Estimates, from a fitted model

# ML-estimated room-temperature thermal conductivity [W/(m K)]; ML-estimated heat of formation [eV/atom]; ML-estimated average volume per atom [Å³]; ML-estimated bulk modulus [GPa]
Al0.8B0.2N [P63mc] 14 -1.5 9.66 218
Cr3In2O12 4.4 -1.7 15.92 29.0
FeCl6O4Br4 1.6 -0.31 24.6 13.2
Sr$_{0.88}$Ge$_{0.12}$Se 1.5 -2.0 29.4 46.7
Mg$_2$Ge$_{0.9}$Si$_{0.1}$ 4.3 -0.35 21.7 54
Zr$_6$SiBi$_6$O$_{23}$ 1.4 -2.6 13.65 119
Cd$_{0.58}$Sr$_{0.42}$F$_2$ (cadmium strontium fluoride) 1.9 -3.2 14.41 77
LiY$_{0.73}$Lu$_{0.27}$F$_4$ (lithium yttrium lutetium fluoride) 4.4 -4.1 11.84 83
CdFPbBiSe3 0.55 -0.8 24.8 43.3
RbCaCl3 1.6 -2.6 30.3 23.7
H$_4$TeC$_2$I$_2$ 1.6 0.04 20.0 9.8
Fe$_{0.9}$Yb$_{0.1}$BO$_3$ 10 -2.3 9.42 176
TiFeSb 12 -0.45 17.56 114
Ru$_{0.92}$Pt$_{0.08}$Se$_2$ (ruthenium platinum selenide) 6.8 -0.55 17.62 151
Sr4SO3 [R-3m] 5.0 -2.9 19.69 76
BaNiBi 6.1 -0.57 29.6 44.4